BiZn₁₅Sc₄ (P4/mmm, no. 123); ML-DFT (r2SCAN); volume-specific absorption cross-section σ_abs/V of a small sphere in H₂O (700–1350 nm) 3.63 μm²/μm³
MnPd₂Mg₈ (C2/m, no. 12); ML-DFT (r2SCAN); Im ε_inter at ħω = 1.5 eV 25.1
Ti₂CuBaO₆ (I4mm, no. 107), Ba(Ti) center; ML-r²SCAN, against HSE06's band edges; deepest defect energy level (above the VBM or below the CBM, whichever is closer) 1.30 eV
Nb₃CrSe₈ (C2/c, no. 15); ML-r²SCAN+rVV10; predicted energy gap including spin-orbit interaction 0.00 eV
V₂EuS₆ (P1̄, no. 2); ML-DFT (r2SCAN); ferromagnetic stabilization energy relative to the lowest competing magnetic order -1 meV per magnetic atom
Ni5Al2Ge (Cmmm); ML-DFT (r2SCAN); lightness (L*) 79.5
SnCr₄CuSe₈ (F4̄3m, no. 216); ML-DFT (r2SCAN); Ranganathan–Ostoja-Starzewski anisotropy index 0.270
FeSnMnO₆ (P4₂nm, no. 102); ML-r²SCAN+U and HSE06; largest longitudinal piezoelectric stress constant 0.23 C/m2